Machine-learning estimates, not calculations

Compound  Case  Method  Binding energy (positive if they attract) (Al_Hf(-1) + B_Hf(-3) → Al_Hf–B_Hf(-4)) [eV]
baddeleyite-type HfO2  boron–aluminum defect pair (B_Hf–Al_Hf)  surrogate HSE06  -0.07